ML estimates.

Calculations on tetragonal mercury gallium telluride [No. 121] with ML-r2SCAN+rVV10 yield a mean lattice thermal conductivity with one isotope of each element at 300 K by the Boltzmann equation in r2SCAN of 2.20 W/(m K).

With ML-r2SCAN+rVV10 with HSE06 band edges, we obtain for Sb (0001)/berlinite-type GaPO4 (01−12) an electron barrier of 2.20 eV.

With ML-r2SCAN meta-GGA, we obtain for monoclinic GeO72Sr11V24 [No. 6] a bulk modulus of 60 GPa.

Calculations on an orthorhombic dicobalt silicide(100) slab with ML-RPBE yield an adsorption energy of O by RPBE of 0.01 eV.

With ML-r2SCAN+rVV10, we obtain for amorphous Ta61Si29La5Al5 oxide (remark: a learned potential made the glass) a Young's modulus of 78 GPa.

With ML-r2SCAN+U, we obtain for Ni3Sc8SO18 [P3] an energy of formation of -3.01 eV/atom.

Calculations on amorphous Si90Zr10 oxynitride with 64% N with ML-r2SCAN+rVV10 (remark: a learned potential made the glass) yield a density of 3.15 g/cm³.

With ML-r2SCAN meta-GGA, we obtain for amorphous Co–Ni–B (49 at.% Co, 25 at.% Ni and 26 at.% B) (remark: a learned potential made the glass) a density of 8.21 g/cm³.

With ML-r2SCAN+rVV10, we obtain for an orthorhombic Cl3FSi(210) slab [No. 62] an ionization energy of 8.26 eV.

With ML-r2SCAN meta-GGA, we obtain for an orthorhombic Ga3Hf2(010) slab [No. 43] a work function of 4.07 eV.

Calculations on Be (10-10) [P63/mmc] on ZrGeTe4 (010) [Cmc21] with ML-r2SCAN+rVV10 (remark: this method failed a lab check) yield a work of separation of 0.63 J/m².

Calculations on amorphous S70P30 oxide with ML-r2SCAN+rVV10 (remark: a learned potential made the glass) yield a formation energy of -1.84 eV/atom.

Calculations on amorphous Sb–Te–Se (8 at.% Sb, 76 at.% Te and 16 at.% Se) with ML-r2SCAN with HSE06's shift (remark: a learned potential made the glass; this method failed a lab check) yield a predicted Tauc gap of 0.54 eV.

With ML-r2SCAN, quasi-harmonic to first order, we obtain for cubic As3Na [No. 205] a mean linear thermal expansion at 300 K by r2SCAN of 28.3 10⁻⁶/K.

With ML-r2SCAN meta-GGA, we obtain for a triclinic barium pyrovanadate(01-1) slab [No. 2] (from the bulk band edges) an ionization energy of 7.16 eV.

Calculations on trigonal Ca3Cl8Ra [No. 144] with ML-r2SCAN+rVV10 yield a mean electron mass of 0.70 m_e.

With ML-r2SCAN meta-GGA, we obtain for a-SiO2/(C,P)Ox/a-HfO2 (C:P = 75:25 in the interlayer) (remark: a learned potential made the glass; this method failed a lab check; the HfO2 is largely crystalline) a threshold shift of -0.629 V.

Calculations on tetragonal CdMgTe2 [No. 122] with ML-HSE06+D3 yield a static permittivity of 8.4.

With an ML model of the study of a defect (r2SCAN, against HSE06's band edges), we obtain for an As atom occupying an O lattice site (As_O) in monoclinic BaBiKO6W [No. 11] (remark: further charges may be stable) a defect's formation energy in mid-gap, under the growth that favours it of 3.34 eV.

With ML-r2SCAN with HSE06 band edges, we obtain for CaSi2 on 6H-SiC(000-1) (remark: this method failed a lab check) an electron barrier of 2.36 eV.

With ML-r2SCAN+U+rVV10, we obtain for the (001) surface of Mn2O3(OH)2 [C2/m] (from the bulk band edges) an ionization energy of 6.21 eV.

Calculations on LaScO3/Ba0.5Sr0.5TiO3 on SrTiO3(001) with an ML model of a dielectric-dependent hybrid + spin-orbit coupling (remark: this method failed a lab check) yield an electron barrier from the first layer into the second of -2.75 eV.

Calculations on a-SiO2/(Mo,Yb)Ox/a-HfO2 (Mo:Yb = 50:50 in the interlayer) with ML-r2SCAN meta-GGA (remark: a learned potential made the glass; this method failed a lab check; the HfO2 is largely crystalline) yield a threshold shift of -0.122 V.

With ML-r2SCAN+rVV10, we obtain for Ti2AlN (0001) [P63/mmc] on WO3 (001) [P4/nmm] (remark: this method failed a lab check) a work of separation of 3.60 J/m².

Calculations on one silicon and one silver atom with their lattice sites swapped in cubic Ag3Si7 [No. 229] (charge: 0) with ML-r2SCAN meta-GGA yield an energy to exchange two nearby atoms of 1.11 eV.

With ML-r2SCAN with HSE06 band edges, we obtain for a film of Re on ZnO (000-1) (remark: this method failed a lab check) an electron barrier of 0.06 eV.

Calculations on tetragonal Be2MgOSe3Zn [No. 121] with ML-HSE06 with spin-orbit coupling where it matters, averaged at 300 K, over all directions yield a mean hole mass in HSE06 of 0.70 mₑ.

Calculations on a Ho atom occupying a Sc lattice site (Ho_Sc) in monoclinic Ga3N4Sc [No. 8] with ML-r2SCAN with HSE06 band edges (remark: further charges may be stable; 4f levels left out) yield a transition level above valence band (+1/0) of 0.22 eV.

With ML-r2SCAN meta-GGA, we obtain for monoclinic Au5In4Pd2 [No. 10] an energy of formation of -0.27 eV/atom.

With ML-HSE06 hybrid DFT, we obtain for Rb6Li4AlZn2F19 [C2/m] a predicted band gap of 0.51 eV.

Calculations on an orthorhombic CoNi2V(001) slab [No. 38] with ML-RPBE yield an adsorption energy of N by RPBE of -0.75 eV.

Calculations on monoclinic AgCrLa4Se10Zr [No. 10] with ML-r2SCAN meta-GGA yield a predicted band gap of 0.59 eV.